Estimates for ideal, clean interfaces

Calculations on P3̄m1 Co₂AlSi₂(0001) covered by Cmcm TaB(010) with ML-predicted r²SCAN+rVV10 yield a work per unit area to separate the interface into two free surfaces of 4.8 J m-2.

With ML-predicted r²SCAN+rVV10, we obtain for V(110) on top of WSi₂(110) (remark: this method has passed no lab check, and failed one on pairs that react) a reversible work per unit area to separate the interface into two free surfaces of 5 J m-2.

Calculations on I4/mmm TiAl3(101) on P4/mmm CoPt(100) with ML-predicted r²SCAN+rVV10 yield a work per unit area to separate the interface into two free surfaces of 4.3 J m-2.

With ML-predicted r²SCAN+rVV10, we obtain for Pbca ZnAs(100) covered by Fm3̄m Ni(100) (remark: this method failed a lab check: work of separation) a work per unit area to separate the interface into two free surfaces of 2.7 J m-2.

With ML-predicted r²SCAN+rVV10, we obtain for Pa3̄ RuTe₂(100) covered by Im3̄m W(110) (remark: this method failed a lab check: work of separation) a work per unit area to separate the interface into two free surfaces of 2.5 J m-2.

With ML-predicted r²SCAN+rVV10, we obtain for Co(0001) on top of MgAl₂O₄(001) (remark: this method failed a lab check: a work of adhesion's change between two substrates) a reversible work per unit area to separate the interface into two free surfaces of 1 J m-2.

With ML-predicted r²SCAN+rVV10, we obtain for Fm3̄m CdF₂(110) covered by Fd3̄m Bi₂Ru₂O₇(110) (remark: this method failed a lab check: work of separation) a work per unit area to separate the interface into two free surfaces of 1.6 J m-2.

With ML-predicted r²SCAN+rVV10, we obtain for P6₃mc MoN(112̄0) covered by I4/mmm NbPd₃(112) a work per unit area to separate the interface into two free surfaces of 4 J m-2.

Calculations on Cmcm Hf₃AlN(001) covered by P2₁/m Ir₄Si₅(001) with ML-predicted r²SCAN+rVV10 yield a work per unit area to separate the interface into two free surfaces of 3.5 J m-2.

Calculations on Pm-3n Nb3Au(111) on Fm-3m SrF2(111) with ML-predicted r²SCAN+rVV10 (remark: this method failed a lab check: work of separation) yield a work per unit area to separate the interface into two free surfaces of 1.5 J m-2.

Calculations on Pm3̄m LaB₆(111) covered by Pm3̄m ThRh₃(111) with ML-predicted r²SCAN+rVV10 yield a work per unit area to separate the interface into two free surfaces of 4.2 J m-2.

Calculations on R-3m CdCl2(0001) on P63mc GaN(0001)A with ML-predicted r²SCAN+rVV10 yield a work per unit area to separate the interface into two free surfaces of 0.5 J m-2.